Surrogate-model predictions

crystal & theory & interfacial work of separation [J/m^2] \\
\hline
cubic Nb3Ge(111)/tetragonal NbAs(101) & surrogate r2SCAN+rVV10 & 3.33 \\
orthorhombic Ru2Si(001)/hexagonal YCu5(10-10) & surrogate r2SCAN+rVV10 & 3.36 \\
hexagonal K3Sb(10-10)/hexagonal AlN(0001)A & surrogate r2SCAN+rVV10 & 1.07 \\
Pnma SnSe(100) on R-3m KBiS2(10-14) & surrogate r2SCAN+rVV10 & 0.38 \\